A F self-interstitial in ScNaRb2F6 in Fm-3m (under the most favorable growth conditions for the defect) was studied in ML-r2SCAN with HSE06 band edges (remark: further charges may be stable), where its E_form (EF at midgap) equals 0.09 eV.
Antisite Cd on the Si sublattice in CdAg2SiSe3S in Cm was studied in an ML model of the study of a defect (r2SCAN+rVV10, against HSE06's band edges) (remark: further charges may be stable), where its defect formation enthalpy at mid-gap EF under the growth conditions most favourable to the defect equals 1.36 eV.
A Te vacancy in Bi4Te3Se3 in R3m (under the most favorable growth conditions for the defect) was studied in ML-r2SCAN+rVV10 with HSE06 band edges (remark: further charges may be stable), where its E_form (EF at midgap) equals 0.86 eV.
Within ML-r2SCAN+rVV10 with HSE06 band edges, Bi substituting for Se in Ta2Se9 in P-1 (under the most favorable growth conditions for the defect) (remark: further charges may be stable) is found to have an E_form (EF at midgap) of 1.31 eV.
Interstitial Yb in YbNbO4 in C2/c (in the growth that favours it most) was studied in ML-r2SCAN with HSE06 band edges (remark: further charges may be stable), where its E_form (EF at midgap) equals 1.73 eV.
C on Sb's site in Ca5Ga2Sb6 in Pbam (in the growth that favours it most) was studied in ML-r2SCAN+rVV10 with HSE06 band edges (remark: further charges may be stable), where its E_form (EF at midgap) equals 3.11 eV.
Y substituting for Ca in MgCa3Se4 in P4/mmm (under the most favorable growth conditions for the defect) was studied in ML-r2SCAN+rVV10 with HSE06 band edges (remark: further charges may be stable), where its E_form (EF at midgap) equals -0.84 eV.
Antisite S on the Y sublattice in Ag5YS4 in P2_1/c (under the most favorable growth conditions for the defect) was studied in ML-r2SCAN with HSE06 band edges (remark: further charges may be stable), where its E_form (EF at midgap) equals 1.52 eV.
Within ML-r2SCAN with HSE06 band edges, Mg substituting for Ag in Ag2CaSe2 in Pnma (under the most favorable growth conditions for the defect) (remark: further charges may be stable) is found to have an E_form (EF at midgap) of 0.79 eV.
Within ML-r2SCAN with HSE06 band edges, Hf on Sc's site in Sc2S3 in P-1 (in the growth that favours it most) (remark: further charges may be stable) is found to have an E_form (EF at midgap) of -0.75 eV.
Within ML-r2SCAN with HSE06 band edges, V on Sr's site in Ba3SrO4 in Cmmm (in the growth that favours it most) (remark: further charges may be stable) is found to have an E_form (EF at midgap) of -0.72 eV.
Within ML-r2SCAN+rVV10 with HSE06 band edges, La on Hg's site in CuHg2AlTe4 in I-4 (in the growth that favours it most) (remark: further charges may be stable) is found to have an E_form (EF at midgap) of 1.65 eV.
A W vacancy in WSeS in P6_3mc (under the most favorable growth conditions for the defect) was studied in ML-r2SCAN+rVV10 with HSE06 band edges (remark: further charges may be stable), where its E_form (EF at midgap) equals 3.88 eV.
Within ML-r2SCAN with HSE06 band edges, Co substituting for Sb in PtSiSb in Pbca (under the most favorable growth conditions for the defect) (remark: further charges may be stable) is found to have an E_form (EF at midgap) of 2.78 eV.
Within ML-r2SCAN+rVV10 with HSE06 band edges, antisite Cu on the Si sublattice in Cu3Ga5CdSiS12 in P4 (under the most favorable growth conditions for the defect) (remark: further charges may be stable) is found to have an E_form (EF at midgap) of 0.79 eV.
Within ML-r2SCAN with HSE06 band edges, vanadium substituting for Cr in W2Cr2O9 in R-3c (under the most favorable growth conditions for the defect) (remark: further charges may be stable) is found to have an E_form (EF at midgap) of -0.03 eV.
Within ML-r2SCAN with HSE06 band edges, La substituting for Ba in Ba2MgB2O6 in R-3m (under the most favorable growth conditions for the defect) (remark: further charges may be stable) is found to have an E_form (EF at midgap) of -0.02 eV.
Within ML-r2SCAN with HSE06 band edges, Sb substituting for Sn in Sn2O5S in P-42_1c (under the most favorable growth conditions for the defect) (remark: further charges may be stable) is found to have an E_form (EF at midgap) of 0.85 eV.
Within ML-r2SCAN with HSE06 band edges, F on O's site in BaSi2O5 in C2/c (in the growth that favours it most) (remark: further charges may be stable) is found to have an E_form (EF at midgap) of 0.10 eV.
Al substituting for Zn in Ruddlesden-Popper Zn2K3F7 (under the most favorable growth conditions for the defect) was studied in ML-r2SCAN with HSE06 band edges (remark: further charges may be stable), where its E_form (EF at midgap) equals -0.57 eV.
W on Ta's site in ScTaO4 in P2/c (in the growth that favours it most) was studied in ML-r2SCAN with HSE06 band edges (remark: further charges may be stable), where its E_form (EF at midgap) equals -0.56 eV.
Se substituting for P in Bi3PO7 in P-1 (under the most favorable growth conditions for the defect) was studied in ML-r2SCAN with HSE06 band edges (remark: further charges may be stable), where its E_form (EF at midgap) equals 0.98 eV.
Mg on Sc's site in Sc2SnSe4 in Fd-3m was studied in an ML model of the study of a defect (r2SCAN+rVV10, against HSE06's band edges) (remark: further charges may be stable), where its defect formation enthalpy at mid-gap EF under the growth conditions most favourable to the defect equals -0.29 eV.
Si on C's site in CaC2 in I4/mmm (in the growth that favours it most) was studied in ML-r2SCAN with HSE06 band edges (remark: further charges may be stable), where its E_form (EF at midgap) equals 0.96 eV.
Mg on Ga's site in Ga2SiS in I-42d (in the growth that favours it most) was studied in ML-r2SCAN with HSE06 band edges (remark: further charges may be stable), where its E_form (EF at midgap) equals 1.79 eV.
Within ML-r2SCAN with HSE06 band edges, Mg substituting for Ga in Ga5Er3O12 garnet (under the most favorable growth conditions for the defect) (remark: further charges may be stable) is found to have an E_form (EF at midgap) of 0.11 eV.
Te on As's site in PtSi3As2 in P1 (in the growth that favours it most) was studied in ML-r2SCAN with HSE06 band edges (remark: further charges may be stable), where its E_form (EF at midgap) equals 0.74 eV.
Within ML-r2SCAN with HSE06 band edges, Hf vacancy in HfSnS3 in P21/c (in the growth that favours it most) (remark: further charges may be stable) is found to have an E_form (EF at midgap) of 1.53 eV.
Within ML-r2SCAN with HSE06 band edges, Zn on Ge's site in MgGeAs2 in I-42d (in the growth that favours it most) (remark: further charges may be stable) is found to have an E_form (EF at midgap) of 1.06 eV.
Within ML-r2SCAN+rVV10 with HSE06 band edges, antisite S on the Ag sublattice in Ag2S in Cmcm (under the most favorable growth conditions for the defect) (remark: further charges may be stable) is found to have an E_form (EF at midgap) of 1.34 eV.
Co substituting for W in WSrBa2O6 in C2/m (under the most favorable growth conditions for the defect) was studied in ML-r2SCAN with HSE06 band edges (remark: further charges may be stable), where its E_form (EF at midgap) equals 1.05 eV.
Within an ML model of the study of a defect (r2SCAN+rVV10, against HSE06's band edges), Li at an interstitial site in WCuAgS4 in I222 (remark: further charges may be stable) is found to have a defect formation enthalpy at mid-gap EF under the growth conditions most favourable to the defect of 1.05 eV.